{"compound": "ZrTi6FeGe4", "space_group": "P3m1", "system": "Fe migration by the vacancy mechanism, path: the easiest", "method": "ML-r2SCAN on a learned potential's paths", "migration barrier [eV]": 1.55}
{"compound": "Al1 Mo1 Nb1 O19 Os3", "space_group": "Pca2₁", "system": "Vac_O migration, ion charge: -2, path: the easiest", "method": "ML-HSE06 on a learned potential's paths", "migration barrier [eV]": 0.98}
{"compound": "Ti6Pt7Al16", "space_group": "Fm-3m", "system": "Al migration by the interstitial mechanism, path: the easiest", "method": "ML-r2SCAN on a learned potential's paths", "migration barrier [eV]": 2.20}
{"compound": "cobalt orthotitanate (Co₂TiO₄)", "space_group": "Pnma", "system": "Vac_Co migration, ion charge: 2, path: the easiest", "method": "ML-r2SCAN+U on a learned potential's paths", "migration barrier [eV]": 0.69}
{"compound": "Ba2 Nb2 O7", "space_group": "Cmc2₁", "system": "Vac_Ba migration, ion charge: 2, path: the easiest", "method": "ML-HSE06 on a learned potential's paths", "migration barrier [eV]": 1.71}
{"compound": "C1 Li1 N5 Sc2 Ta3", "space_group": "P4/mmm", "system": "Vac_N migration, path: the easiest", "method": "ML-r2SCAN on a learned potential's paths", "migration barrier [eV]": 3.17}
{"compound": "Ga1 Pd3 Sb1", "space_group": "P2₁/m", "system": "interstitial antimony (Sbᵢ) diffusion, path: the easiest", "method": "ML-r2SCAN on a learned potential's paths", "migration barrier [eV]": 0.46}
{"compound": "Au7 Cu14 Mn3", "space_group": "Imm2", "system": "interstitial gold (Auᵢ) diffusion, path: the easiest", "method": "ML-r2SCAN on a learned potential's paths", "migration barrier [eV]": 0.36}
{"compound": "Cu8 Hf1 S12 Th3", "space_group": "I-42m", "system": "interstitial copper (Cuᵢ) diffusion, ion charge: 1, path: the easiest", "method": "ML-HSE06 on a learned potential's paths", "migration barrier [eV]": 0.24}
{"compound": "Mo3 Sn8", "space_group": "C2/m", "system": "Vac_Sn migration, path: the easiest", "method": "ML-r2SCAN on a learned potential's paths", "migration barrier [eV]": 0.64}
{"compound": "Cu2 S4 Si1 Sr1", "space_group": "Pmn2₁", "system": "interstitial copper (Cuᵢ) diffusion, ion charge: 1, path: the easiest", "method": "ML-r2SCAN on a learned potential's paths", "migration barrier [eV]": 0.13}
{"compound": "C12H15N7O2", "space_group": "P21/m", "system": "N migration by the vacancy mechanism, charge: 3, path: the easiest", "method": "ML-r2SCAN on a learned potential's paths", "migration barrier [eV]": 1.08}
{"compound": "Al2 Eu1 Ge2", "space_group": "P-3m1", "system": "Vac_Ge migration, path: the easiest", "method": "ML-r2SCAN on a learned potential's paths", "migration barrier [eV]": 1.27}
{"compound": "La3GdCu2O8", "space_group": "P4mm", "system": "Gd migration by the interstitial mechanism, charge: 2, path: the easiest", "method": "ML-HSE06 on a learned potential's paths", "migration barrier [eV]": 1.90}
{"compound": "Bi2Se3", "space_group": "R-3m", "system": "Se migration by the vacancy mechanism, charge: -2, path: the easiest", "method": "ML-r2SCAN+rVV10 on a learned potential's paths", "migration barrier [eV]": 1.13}
{"compound": "Ag2 Cu1 O4 Pt1", "space_group": "P2/m", "system": "Vac_Ag migration, ion charge: 2, path: the easiest", "method": "ML-r2SCAN on a learned potential's paths", "migration barrier [eV]": 0.42}
{"compound": "yttrium sulfide (Y₂S₃)", "space_group": "Fddd", "system": "interstitial yttrium (Yᵢ) diffusion, ion charge: 3, path: the easiest", "method": "ML-r2SCAN on a learned potential's paths", "migration barrier [eV]": 2.20}
{"compound": "cesium hexatantalate (Cs₈Ta₆O₁₉)", "space_group": "I4/m", "system": "interstitial cesium (Csᵢ) diffusion, ion charge: 2, path: the easiest", "method": "ML-r2SCAN on a learned potential's paths", "migration barrier [eV]": 0.45}
{"compound": "YSbO3", "space_group": "Pnma", "system": "Y migration by the vacancy mechanism, charge: 3, path: the easiest", "method": "ML-r2SCAN on a learned potential's paths", "migration barrier [eV]": 2.63}
{"compound": "Al1 Ca1 Sn1", "space_group": "Pnma", "system": "interstitial aluminum (Alᵢ) diffusion, path: the easiest", "method": "ML-r2SCAN on a learned potential's paths", "migration barrier [eV]": 0.47}
{"compound": "B8 Nb7 O32 Pa1", "space_group": "I-42m", "system": "Vac_B migration, ion charge: 3, path: the easiest", "method": "ML-HSE06 on a learned potential's paths", "migration barrier [eV]": 2.79}
{"compound": "C2 Sn1 Ta3", "space_group": "P6₃/mmc", "system": "Vac_Sn migration, path: the easiest", "method": "ML-r2SCAN on a learned potential's paths", "migration barrier [eV]": 0.80}
{"compound": "Gd2 O6 W1", "space_group": "P2₁2₁2₁", "system": "interstitial gadolinium (Gdᵢ) diffusion, ion charge: 3, path: the easiest", "method": "ML-HSE06 on a learned potential's paths", "migration barrier [eV]": 0.53}
{"compound": "orthorhombic thulium orthochromite", "system": "Vac_Tm migration, ion charge: 3, path: the easiest", "method": "ML-r2SCAN+U on a learned potential's paths", "migration barrier [eV]": 3.75}